Approximate values from a learned model for possibly hypothetical materials (not simulated directly).

Within ML-HSE, Cs2TeS3(11-1) (P2_1/c) (from the bulk band edges) is found to have an E_vac − E_VBM of 5.14 eV.
the tetragonal CuMnAs(001)/cubic ZnGa2O4(111) interface was studied in ML-r2SCAN+rVV10 with HSE06 band edges (remark: this method failed a lab check), where its electron barrier height equals 0.75 eV.
Sn_Zn in BeZnSn2As4 (I-42m) was studied in ML-r2SCAN+rVV10 with HSE06 band edges (remark: further charges may be stable), where its (0/1-) defect level above the top of the valence band equals 1.20 eV.
Within ML-HSE, amorphous Si62Y27Mg11 oxynitride with 36% N (remark: a learned potential made the glass) is found to have an estimated bandgap with tail states of 4.44 eV.
Within ML-r2SCAN+rVV10, amorphous Nb76Zr24 oxide (remark: a learned potential made the glass) is found to have a formation energy per atom (E_form) of -3.02 eV atom⁻¹.
Within ML-r²SCAN, Na4ZnP2 (R-3m) is found to have a hole effective mass of 1.59 m_0.
Y_Ba in BaAu2O4 (I4_1/a) was studied in ML-HSE (remark: further charges may be stable), where its (1+/0) defect level above the top of the valence band equals 2.48 eV.
Within ML-r²SCAN, 33.8Al2O3–20La2O3–29.2SiO2–16.9TiO2 glass (mol%) (remark: a learned potential made the glass) is found to have an estimated bandgap with tail states of 3.55 eV.
Y3V3B5 (P21/m) was studied in ML-r²SCAN, where its mean linear CTE at room temperature equals 7.0 ×10⁻⁶ K⁻¹.
85.1MgO–9.8Al2O3–5.2Ta2O5 glass (mol%) was studied in ML-r²SCAN (remark: a learned potential made the glass), where its formation energy per atom (ΔEf) equals -2.88 eV atom⁻¹.
Within ML-r2SCAN+U, Mn3SiO8 (Pmc2_1) is found to have a G-modulus of 120 GPa.
The (100) surface of Cs4Zn2Sn12Ge9 (P42/mmc) was studied in ML-r²SCAN, where its surface energy equals 0.55 J m⁻².
Within ML-r²SCAN, magnesium tetraboride(100) (Pnma) (from the bulk band edges) is found to have an E_vac − E_VBM of 2.80 eV.
La0.74Al0.26O0.358N0.761 glass was studied in ML-r²SCAN (remark: a learned potential made the glass), where its static k value equals 26.9.
Within ML-r2SCAN+rVV10, the (11-23) surface of HgIn2Ga2P4Se (R3m) is found to have a surface energy of 0.86 J m⁻².
a cubic TiCoSb(100)/cubic AlSb(110) stack was studied in ML-r2SCAN+rVV10 with HSE06 band edges, where its VBO (film relative to the substrate) equals -0.18 eV.
N_S in boron trisulfide (C2/m) was studied in ML-r²SCAN (remark: further charges may be stable), where its (0/1-) defect level above the top of the valence band equals 0.79 eV.
the In0.5625Al0.25Ga0.1875As/InP heterojunction, strained to In0.5Ga0.5As (001) was studied in ML-HSE06 + spin-orbit coupling (remark: this method failed a lab check), where its CBO (second layer relative to the first layer) equals 0.07 eV.
crystalline MoNb deposited on a-HfO2, interfacial oxygen 7 nm⁻² was studied in ML-r²SCAN (remark: a learned potential made the glass), where its rigid work of separation equals 2.72 J m⁻².
50TiO2–13.6Ta2O5–26.1GeO2–10.2SiO2 glass (mol%) was studied in ML-r2SCAN with HSE06's shift (remark: a learned potential made the glass; this method failed a lab check), where its estimated E_Tauc equals 4.38 eV.
N_Se in BaB2Se4 (Cc) was studied in ML-HSE (remark: further charges may be stable), where its (0/1-) defect level above the top of the valence band equals 0.79 eV.
Within ML-r2SCAN+rVV10, the (011) surface of GaIn3Te6 (P21) is found to have an E_vac − E_VBM of 5.38 eV.
Within ML-r²SCAN, HgSc2O4 (I-4) is found to have a clamped-ion dielectric permittivity ε(∞) of 4.55.
Within ML-r²SCAN, Zn16GeSi7O32 (I-4) is found to have an average electron effective mass of 0.39 m_0.
tetragonal V5Si3(110) on tetragonal ZnSiAs2(110) was studied in ML-r2SCAN+rVV10 (remark: this method failed a lab check), where its work of separation equals 2.72 J m⁻².
Within ML-r2SCAN+rVV10 with HSE06 band edges, TaN(100)/ML ZrSe2 (remark: this method failed a lab check) is found to have an electron barrier height of 0.24 eV.
Tl2Nb3AsO12(0001) (P312) was studied in ML-r2SCAN+rVV10, where its surface energy equals 0.33 J m⁻².
Within ML-r²SCAN, amorphous As40S37Te23 (remark: a learned potential made the glass) is found to have a static k value of 14.2.
RhTiCl6 (Pca2_1) was studied in ML-r2SCAN+U+rVV10, where its hole effective mass equals 9.1 m_0.
Rb4NaF5 (R-3m) was studied in ML-r²SCAN, where its average electron effective mass equals 0.51 m_0.
Within ML-r2SCAN+rVV10 with HSE06 band edges, As(0001)/ML α-In2Se3 (octahedral In down) (remark: this method failed a lab check) is found to have an electron barrier height of -0.32 eV.
Within ML-r2SCAN+rVV10, 64.2Ta2O5–19.8Nb2O5–11.3CaO–4.7Al2O3 glass (mol%) (remark: a learned potential made the glass) is found to have a formation energy per atom (E_form) of -3.02 eV atom⁻¹.